Output of a DFT surrogate for possibly hypothetical materials (not simulated directly).

MgWO4(−111) (wolframite structure) with an Ir(111) overlayer by ML-r2SCAN+rVV10 with HSE06 band edges -> Φ_Bn 1.30 eV
orthorhombic NiBaF4 (Cmc21), F_{i} diffusion, ion charge: -1, path: the easiest by ML-HSE06 on a learned potential's paths -> migration barrier 0.11 eV
PtTa on amorphous Al2O3 with 2 O/nm² between them by ML-r²SCAN (remark: a learned potential made the glass; this method failed a lab check) -> WF_eff 4.42 eV
CdxMg1−xS (x = 0.0625)/GaAs1−xPx (x = 0.625) on a (001) AlAs0.25P0.75 substrate by ML-HSE06 + SOC (remark: this method failed a lab check) -> electron barrier from the first layer into the second layer -0.01 eV
ThN(100) (Fm-3m)/BP(111)B (F-43m) interface by ML-r2SCAN+rVV10 with HSE06 band edges (remark: this method failed a lab check) -> Φ_Bn 1.14 eV
amorphous Te73Y14Nb13 oxide by ML-r2SCAN+rVV10 (remark: a learned potential made the glass) -> Young modulus 51.3 GPa
In0.0625Al0.1875Ga0.75Sb/In0.0625Ga0.9375As0.0625Sb0.9375 on a (001) Zn0.625Cd0.375Se substrate by ML-HSE06 + SOC (remark: this method failed a lab check) -> electron barrier from the first layer into the second layer -0.08 eV
orthorhombic AlFe2F2 (Cmmm), Al_Fe + Fe_Al antisite pair, charge: 0 by ML-r²SCAN -> energy required to interchange two atoms on nearby lattice sites 1.27 eV
hexagonal IrTbN(11-21) (P-62m) by ML-RPBE -> E_ads(H) from RPBE -0.86 eV
CoSb on a Ga2AsP(001) substrate by ML-r²SCAN -> interface energy E_int 1.03 J/m^2
tetragonal In2TeO4 (I4/m), point defect H_{i}, growth conditions giving the lowest defect formation energy by ML-r2SCAN+rVV10 with HSE06 band edges (remark: further charges may be stable) -> defect formation enthalpy with the Fermi energy at midgap 0.53 eV
melt-quenched amorphous ZrO2–Ta2O5 (67.5 mol% ZrO2, 32.5 mol% Ta2O5) by ML-r2SCAN+rVV10 (remark: a learned potential made the glass) -> Young modulus 115 GPa
tetragonal CdBaS2(112) (I4/mcm) by ML-r2SCAN+rVV10 -> ionization potential (IP) 5.20 eV
melt-quenched amorphous SiO2–Sc2O3–Al2O3–Ta2O5 (64.9 mol% SiO2, 19.6 mol% Sc2O3, 10.1 mol% Al2O3, 5.4 mol% Ta2O5) by ML-r²SCAN (remark: a learned potential made the glass) -> estimated band gap (tail states included) 4.18 eV
monoclinic Ga6Sb2Te3As4S9 (C2), point defect Vac_{Ga}, growth conditions giving the lowest defect formation energy by ML-r2SCAN with HSE06 band edges (remark: further charges may be stable) -> defect formation enthalpy with the Fermi energy at midgap 1.45 eV
AlAs/Al0.4375Ga0.5625As0.75P0.25 on a (001) In0.0625Ga0.9375As substrate by ML-HSE06 + SOC (remark: this method failed a lab check) -> electron barrier from the first layer into the second layer 0.15 eV